Surrogate-model predictions

compound & space group & system & method & remark & result \\
\hline
tetragonal GeO2 & - & B on Ge's site next to Ga on Ge's site & ML-estimated HSE06 & shallow levels aren't counted & 0/-1 level, VBM-referenced 0.88 eV \\
SiC & P63mc & Ca hopping via vacancies, 4H, on C's site, paired with a vacancy of C, charge +2 & surrogate r2SCAN & - & migration energy 4.84 eV \\
SnO & - & interstitial Ta, q = +5, tetragonal & estimated HSE06 & - & activation energy for migration 1.49 eV \\
bixbyite In2O3 & Ia-3 & Li interstitial beside a C interstitial & ML-estimated HSE06 & - & energy gain upon C_i(+3) + Li_i(+1) → C_i–Li_i(+4) -0.84 eV \\